crystal & space group & case & theory & remark & result \\
\hline
Pt(111) on Si-ended Ti3SiC2(0001) (312 MAX structure) & - & - & ML-r²SCAN+rVV10 & this method failed a lab check & work of separation 4.63 J/m² \\
Cu$_{2}$InGaS$_{4}$ & I$\bar{4}$, tetragonal & - & ML-HSE06 hybrid DFT & - & estimated band gap 1.67 eV \\
monolayer GaSe on Os(0001) & - & - & ML-r²SCAN+rVV10 with HSE06 band edges & this method failed a lab check & electron barrier 0.87 eV \\
Ga2TeSe & R3m & (11-20) surface & an ML model of the study of adsorption in HSE06+D4 (starting from r²SCAN+rVV10's structures) & - & adsorption energy of CO by HSE06+D4 -0.43 eV \\
glassy Ge$_{4}$Sb$_{5}$Te$_{91}$ (at.%) & - & - & ML-r²SCAN+rVV10 & a learned potential made the glass & Young's modulus 19.5 GPa \\
Ru2B3 on ZnO(0001) & - & - & ML-r²SCAN with HSE06 band edges & this method failed a lab check & electron barrier -0.54 eV \\
amorphous As26Te5Ga4Se65 & - & - & ML-r²SCAN+D3 & a learned potential made the glass & formation energy -0.05 eV/atom \\
Si$_{0.21875}$Ge$_{0.78125}$/Si$_{0.625}$Ge$_{0.375}$ heterojunction, pseudomorphic on Ge(110) & - & - & ML-HSE06 + SOC & this method failed a lab check & hole barrier from the first layer into the second 0.23 eV \\
glassy Si$_{0.84}$Ti$_{0.16}$O$_{1.38}$N$_{0.41}$ & - & - & ML-r2SCAN meta-GGA & a learned potential made the glass & formation energy -2.43 eV/atom \\
Sr$_{10}$Y$_{5}$Mg$_{2}$In & P1, triclinic & - & ML-r2SCAN meta-GGA & - & shear modulus 11.5 GPa \\
crystalline TiAlGa2 on amorphous HfO2 & - & - & ML-r2SCAN meta-GGA & a learned potential made the glass & unrelaxed work of separation 1.89 J/m² \\
YInTe$_{2}$ & C2/m, monoclinic & - & ML-HSE06 hybrid DFT & - & electronic permittivity 10.4 \\
Ta2NbB4 & P1 & - & ML-r2SCAN meta-GGA & - & shear modulus 219 GPa \\
Tc on a HfSiO$_{4}$ substrate & - & - & ML-r2SCAN meta-GGA & a learned potential made the glass & unrelaxed work of separation 1.58 J/m² \\
MoCa$_{5}$Pt$_{4}$(3 1 0) surface & C2/m, monoclinic & - & ML-r2SCAN meta-GGA & - & surface energy 0.79 J/m² \\
VGe2 on CdZnTe2(110) & - & - & ML-r²SCAN with HSE06 band edges & this method failed a lab check & electron barrier 0.66 eV \\
V11Ag5 & Pm-3m & V migration by the vacancy mechanism, path: the easiest & ML-r²SCAN on a learned potential's paths & - & migration barrier 0.79 eV \\
Y$_{6}$Sc$_{7}$Ga$_{6}$Cu$_{2}$Se$_{5}$(2 1 $\bar{1}$) surface & P1, triclinic & - & ML-r2SCAN meta-GGA & - & surface energy 1.06 J/m² \\
AlHf on a HfO$_{2}$ substrate, with 2 O/nm² at the interface & - & - & ML-r2SCAN meta-GGA & a learned potential made the glass; this method failed a lab check & effective work function 3.62 eV \\
Al$_{0.9}$Si$_{0.1}$O$_{1.33}$N$_{0.15}$/Ge$_{7}$Sn stack & - & - & ML-r²SCAN with hybrid band edges & a learned potential made the glass; this method failed a lab check & electron barrier 3.13 eV \\
C$_{10}$H$_{8}$FMnTe$_{3}$O$_{2}$(0 0 1) surface & P$\bar{1}$, triclinic & from the bulk band edges & ML-r²SCAN+rVV10 & - & ionization energy 4.58 eV \\
LuCrO$_{4}$F(2 0 $\bar{1}$) surface & C2/m, monoclinic & from the bulk band edges & ML-HSE06 hybrid DFT & - & ionization energy 9.79 eV \\
In$_{4}$AsP$_{3}$ & I$\bar{4}$2m, tetragonal & In$_\text{i}$ & ML-r²SCAN with HSE06 band edges & further charges may be stable & transition level above valence band (+1/0) 1.13 eV \\
BVO$_{4}$ & P2$_{1}$/c, monoclinic & T = 300 K & ML-r2SCAN meta-GGA & - & isotopically pure lattice thermal conductivity 2.77 W/(m K) \\
YAlZn10P & Fmmm & neutral Al vacancy, Al-rich & ML-r2SCAN meta-GGA & - & formation energy 0.42 eV \\
Sc$_{2}$MoN$_{4}$ & P3m1, trigonal & - & ML-r2SCAN meta-GGA & - & estimated band gap 0.65 eV \\
Ca$_{4}$Al$_{3}$GaSb$_{4}$ & P2/c, monoclinic & - & ML-r²SCAN+rVV10 & - & electron effective mass 0.39 electron masses \\
film of BeO (10$\bar{1}$0) on Sm$_{2}$O$_{2}$Se (01$\bar{1}$1) & - & - & ML-r²SCAN+rVV10 & this method failed a lab check & work of separation 0.92 J/m² \\
stack of two ZrOs monolayers & - & - & ML-r²SCAN+rVV10 & this method failed a lab check & work of separation 0.433 J/m² \\
LaMn$_{6}$Sn$_{2}$Ge$_{4}$(0001) surface & P6/mmm, hexagonal & - & ML-r2SCAN meta-GGA & - & surface energy 0.97 J/m² \\
Ni$_{9}$AlSi$_{2}$(1 1 0) surface & P4/mmm, tetragonal & - & ML-r2SCAN meta-GGA & - & surface energy 2.47 J/m² \\
Sc$_{3}$Ge$_{2}$ & P2$_{1}$/c, monoclinic & - & ML-r2SCAN meta-GGA & - & shear modulus 54 GPa \\